Estimates, from a fitted model

For each compound: ML-estimated elastic constant C44 [GPa]; ML-estimated thermal conductivity [W m⁻¹ K⁻¹]; ML-estimated Young's modulus [gigapascals]; ML-estimated formation enthalpy [eV/at.]
LaCu is 17.0 20 39.8 -0.15
MoRuV is 91 18 262 -0.14
PAg3O3 is 16.9 0.8 38.8 -1.2
NbVTe is 35.6 6.0 107 -0.37
ScPd0.7Au0.3 is 46.0 37 113 -0.9
SrFeBr2ClO7 is 16.5 1.6 42.9 -1.0
Ta0.14Ga0.86 is 46.4 17 129 -0.15
Sr2Ti4InPt4 is 41.5 7.5 113 -0.78
Zn2Fe is 48.9 21 121 -0.05
V2Cl5 is 10.8 2.2 31.5 -1.6
GdCoPO is 60 8 155 -2.1
ZrAgBiSe4 is 14.1 0.63 45.2 -0.77
SnSeO4 is 25.2 3.1 47.3 -1.4
I4/mcm KAs3 is 8.3 1.5 22.7 -0.26
Rb2Al2Ag3F11 is 19.0 1.0 58 -2.8
R-3 SrWI6 is 7.7 0.74 17.2 -0.76
Nb0.7Mo0.3 is 38.9 66 152 -0.08
Fe0.99Ni0.01CO3 is 40.2 4.3 117 -1.6
Ir0.1Cr0.9O2 is 116 10 253 -2.0
TaW is 92 90 244 -0.10
Mn2.0655Zn0.3645Fe0.47Ca0.12Al1.98Si3O12 is 95 4.1 234 -2.9
YB2Rh2C is 35.9 24 160 -0.61
Os0.6Ti0.4 is 123 27 318 -0.42
Fe0.943O0.99Cl0.01 is 47.6 5.9 134 -1.4